Calculated results with some random noise added

According to approximate r2SCAN, vacancy-mediated Ti_Cu (V_Cu partner) in fcc Cu has a migration barrier (in all three dimensions) of 0.71 eV.
At the approximate r2SCAN level, migration of interstitial Ta in GaN [P63mc] (wurtzite, charge +2, unpaired electrons: 1) shows a migration enthalpy (within the (0 0 1) plane) of 1.22 eV.
According to approximate r2SCAN, Al_Ti–V_Ti pair in TiSi2 (C54) has a diffusion barrier (within the (0 0 1) plane) of 3.86 eV.
At the approximate r2SCAN level, migration of interstitial Ta in GaAs [F-43m] (zinc-blende, charge +2, unpaired electrons: 3) (remark: If the spin changes on the way, to 1 unpaired electrons, the barrier in r2SCAN could be as low as 1.73 eV) shows a long-range migration barrier (in all three dimensions) of 1.88 eV.
At the approximate r2SCAN level, the B_Si-V_Si pair in NiSi2 [Fm-3m] (fluorite-type) shows an energy barrier for diffusion (excluding formation) (in all three dimensions) of 2.18 eV.
According to approximate r2SCAN, the C interstitial [0] in ZnTe [F-43m] (zinc-blende) has a rate-limiting migration barrier (in all three dimensions) of 1.31 eV.
At the approximate r2SCAN level, the Ca_B-V_B pair, q = -4 in cubic BN shows an energy barrier for diffusion (excluding formation) (in all three dimensions) of 3.87 eV.
According to approximate r2SCAN, As migration by the interstitial mechanism in AlN [P63mc] (wurtzite, charge -1) has a migration enthalpy (in all three dimensions) of 1.94 eV.
According to approximate r2SCAN, migration of interstitial Co in La2O3 [P-3m1] (hexagonal, charge +1, unpaired electrons: 2) has a migration barrier (within the (0 0 1) plane) of 1.51 eV.
At the approximate r2SCAN level, B(i) in charge state +3 in MgO [Fm-3m] (rock-salt) shows a diffusion barrier (in all three dimensions) of 2.71 eV.
At the approximate r2SCAN level, migration of interstitial Mg in SnO2 [P42/mnm] (rutile, charge +2) shows a migration barrier (along [0 0 1]) of 0.19 eV.
At the approximate r2SCAN level, the -1 state of the P_As–V_As complex in AlAs (zinc-blende) shows a diffusion barrier (in all three dimensions) of 2.57 eV.
At the approximate r2SCAN level, Cl_int with charge -1 in monoclinic ZrO2 (remark: The r2SCAN search in 240 sites also met a path whose top is at only about 1.1 eV) shows a migration barrier (within the (1 0 0) plane) of 2.31 eV.
At the approximate HSE06 level, mobile interstitial As carrying total charge +3 in LiTaO3 (rhombohedral) shows a diffusion barrier (in all three dimensions) of 2.82 eV.
At the approximate r2SCAN level, the interstitial F atom in Ag (fcc) shows a migration enthalpy (in all three dimensions) of 0.21 eV.
According to approximate HSE06, Br interstitial carrying total charge -1 in MoS2 [P63/mmc] (bulk 2H) (remark: r2SCAN's barrier changed by -0.31 eV from the smaller supercell to the larger, so it may not be converged in the cell's size) has a migration barrier (within the (0 0 1) plane) of 0.69 eV.
At the approximate r2SCAN level, the +4 state of Sn_i in HfO2 [P21/c] (monoclinic) shows a migration barrier (within the (-1 0 2) plane) of 2.56 eV.
According to approximate r2SCAN, mobile interstitial Br with charge +1 in diamond has a migration barrier (in all three dimensions) of 5.96 eV.
At the approximate r2SCAN level, the +2 state of interstitially diffusing Ru in HfSiO4 [I41/amd] (zircon-type) (remark: At the highest saddle the closed shell isn't the lowest electronic state; If the spin changes on the way, to 2 unpaired electrons, the barrier in r2SCAN could be as low as 1.84 eV; If the spin changes on the way, to 2 unpaired electrons, the barrier in HSE06 could be as low as 1.96 eV) shows a migration energy (along [0 0 1]) of 2.29 eV.
At the approximate r2SCAN level, the +3 state of the interstitial In atom in SrTiO3 (tetragonal) shows an energy barrier for diffusion (excluding formation) (in all three dimensions) of 0.29 eV.
At the approximate HSE06 level, vacancy-mediated Cl diffusion in GeO2 [P42/mnm] (rutile, on O's site, paired with a vacancy of O, charge +3) (remark: The guest and the vacancy have formal charges of one sign, so they may repel, and be kept together only by the definition) shows a rate-limiting migration barrier (in all three dimensions) of 2.12 eV.
According to approximate r2SCAN, the Ar interstitial carrying total charge 0 in BeO (wurtzite) has a rate-limiting migration barrier (in all three dimensions) of 1.02 eV.
According to approximate r2SCAN, the +1 state of interstitial Ag in CaF2 (fluorite-type) (remark: r2SCAN's barrier changed by -0.33 eV from the smaller supercell to the larger, so it may not be converged in the cell's size) has a diffusion barrier (in all three dimensions) of 2.3 eV.
At the approximate HSE06 level, Cu interstitial [+1] in InP (zinc-blende) shows a migration barrier (in all three dimensions) of 0.54 eV.
At the approximate r2SCAN level, hafnium migration by the interstitial mechanism in ZrSiO4 [I41/amd] (zircon-type, charge +2) (remark: In r2SCAN a form with the displaced host atom further from the guest, or the host further rearranged, lies up to 0.1 eV below the lowest compact form) shows a diffusion barrier (along [0 0 1]) of 0.81 eV.
According to approximate r2SCAN, W on interstitial sites in the +1 charge state in Ge [Fd-3m] (diamond-cubic, unpaired electrons: 1) (remark: The search reached its limit of time before it had tried every likely hop, so a lower path is likelier than usual; If the spin changes on the way, to 3 unpaired electrons, the barrier in r2SCAN in the smaller cell could be as low as 0.66 eV) has a kinetic barrier to long-range diffusion (in all three dimensions) of 1.32 eV.
According to approximate r2SCAN, substitutional Sr on the Ti sublattice diffusing with a Ti vacancy in the -6 charge state in TiO2 [I41/amd] (anatase) (remark: The guest and the vacancy have formal charges of one sign, so they may repel, and be kept together only by the definition) has a long-range migration barrier (along [1 0 0]) of 1.87 eV.
At the approximate r2SCAN level, Nb-site Mg with an adjacent Nb vacancy in Nb [Im-3m] (bcc) shows a migration energy (in all three dimensions) of 0.78 eV.
According to approximate r2SCAN, migration of interstitial Ag in ZnO [P63mc] (wurtzite, charge +1) has a migration enthalpy (within the (0 0 1) plane) of 0.73 eV.
According to approximate HSE06, Bi_Si–V_Si pair with charge -1 in SiC [F-43m] (3C, unpaired electrons: 2) (remark: The final single points moved r2SCAN's barrier by +0.19 eV, so it depends on the k-points, or on which electronic state a run finds; At the lowest form or the saddle a carrier is only weakly bound, and spreads over much of the supercell; In HSE06 the form with 0 unpaired electrons is 0.09 eV lower, and its own barrier is 4.93 eV) has a rate-limiting migration barrier (in all three dimensions) of 4.94 eV.
At the approximate HSE06 level, F on O moving with a neighbouring V_O in charge state +3 in Sc2O3 [Ia-3] (bixbyite) (remark: The guest and the vacancy have formal charges of one sign, so they may repel, and be kept together only by the definition) shows a hopping barrier for long-range diffusion (in all three dimensions) of 0.99 eV.
According to approximate HSE06, interstitial Zn, q = +2 in silicon has a diffusion barrier (in all three dimensions) of 0.57 eV.